{"formula": "Zr0.94Ta0.06O2.03 glass", "xc": "ML-r2SCAN+rVV10", "remark": "a learned potential made the glass", "modulus of elasticity [GPa]": 138}
{"formula": "Ge0.32Te0.03Se0.65 glass", "xc": "ML-r2SCAN+rVV10", "remark": "a learned potential made the glass", "modulus of elasticity [GPa]": 15.1}
{"formula": "Hf0.15Ge0.38As0.24Te0.23 glass", "xc": "ML-r2SCAN+rVV10", "remark": "a learned potential made the glass", "modulus of elasticity [GPa]": 46.1}
{"formula": "amorphous Si75Al19B6 oxynitride with 75% N", "xc": "ML-r2SCAN+rVV10", "remark": "a learned potential made the glass", "modulus of elasticity [GPa]": 211}